Machine-learning estimates, not calculations

Pd₇Se₄(100) with a LuS(100) overlayer was studied in estimated r2SCAN+rVV10, where its work of separation equals 2.6 J/m².

Within estimated r2SCAN+rVV10, HoRh(111) with a ZrIr₃(100) overlayer is found to have a work of separation of 4.4 J/m².

Within estimated r2SCAN+rVV10, PtSi(011) with a Ta₄N₅(100) overlayer is found to have a work of separation of 2.1 J/m².

Within estimated r2SCAN+rVV10, Sr₃GeO(010) with a ScB₁₂(100) overlayer (remark: this method failed a lab check: work of separation) is found to have a work of separation of 2 J/m².

Within estimated r2SCAN+rVV10, GaP(110) with a GdAlO₃(001) overlayer is found to have a work of separation of 1.6 J/m².

Within estimated r2SCAN+rVV10, R-3m Ti8C5(01-15) on P63/mmc NbSe2(0001) is found to have a work of separation of 2 J/m².

BaF₂(111) with a Mo₃Si(111) overlayer was studied in estimated r2SCAN+rVV10 (remark: this method failed a lab check: work of separation), where its work of separation equals 0.8 J/m².

Within estimated r2SCAN+rVV10, Cmcm VB(010) on Pm-3m VIr3(100) is found to have a work of separation of 6.6 J/m².

Within estimated r2SCAN+rVV10, BP(100) with a Nb₂C(100) overlayer (remark: this method failed a lab check: work of separation) is found to have a work of separation of 4.3 J/m².

Within estimated r2SCAN+rVV10, ε-GaSe(0001) with a Ga₂Te₅(121) overlayer is found to have a work of separation of 0.2 J/m².

Within estimated r2SCAN+rVV10, Pm-3m NbIr3(110) on P21/m In6S7(100) (remark: this method failed a lab check: work of separation) is found to have a work of separation of 2.9 J/m².

Within estimated r2SCAN+rVV10, Cmcm NiB(010) on P-4m2 InGaAs2(001) [zincblende (100)] (remark: this method failed a lab check: work of separation) is found to have a work of separation of 1.3 J/m².